## CaLaYb₂Pd₂ (R3̄m, rhombohedral), (101̄4)-oriented surface
ML-r2SCAN+rVV10 results
electron work function: 2.9 eV

## HfCo₂Cu (P4/mmm, tetragonal), (107)-oriented surface
ML-DFT-r2SCAN results
electron work function: 4.3 eV